Machine-learning estimates, not calculations

zinc-blende InP (space group F-43m, #216), As-on-In substitution neighboring a vanadium interstitial; surrogate HSE06 (remark: shallow levels aren't counted); (+1/0) level relative to the valence band maximum 1.26 eV
hexagonal La2O3 (space group P-3m1), Lu on La's site next to interstitial Be; ML-HSE06 (remark: shallow levels aren't counted); (+2/0) level relative to the valence band maximum 4.02 eV